{"compound": "Cs3ZnH5", "space_group": "I4/mcm", "method": "ML-DFT-r2SCAN", "ε_elec from r2SCAN": 3.0}
{"compound": "monoclinic TlCu3S2 (thallium copper sulfide)", "space_group": "C2/m", "method": "ML-r²SCAN and r²SCAN+rVV10", "ε∞": 11}
{"compound": "orthorhombic FeAlF5 (iron aluminum fluoride)", "space_group": "Pmm2", "method": "ML-DFT-HSE06", "ε∞": 2.1}
{"compound": "hexagonal CdCl2 (cadmium chloride)", "space_group": "P6_3mc", "method": "ML-r²SCAN and r²SCAN+rVV10", "ε∞": 3.3}
{"compound": "monoclinic SrGaN3 (strontium gallium nitride)", "space_group": "C2/m", "method": "ML-DFT-r2SCAN", "ε_elec from r2SCAN": 5.3}
{"compound": "triclinic Ni7V16O48 (nickel vanadium oxide)", "space_group": "P-1", "method": "ML-DFT-HSE06", "ε∞": 5.6}
{"compound": "trigonal InVMo2O8 (indium vanadium molybdenum oxide)", "space_group": "P-3m1", "method": "ML-DFT-HSE06", "ε∞": 3.7}
{"compound": "rhombohedral ThCd3P2S2", "space_group": "R3m", "method": "ML-DFT-r2SCAN", "ε_elec from r2SCAN": 7.8}